Predictions of a model fitted to DFT for real and hypothetical materials

## 1L-ZrSe3 contacted by Ga(010)
ML-r²SCAN+rVV10 with HSE06 band edges results
remark: this method failed a lab check
n-type Schottky barrier: 0.27 eV

## cubic AtLiO6Ra2 [Fm-3m]
ML-DFT-r2SCAN results
effective mass of electrons: 0.49 m_e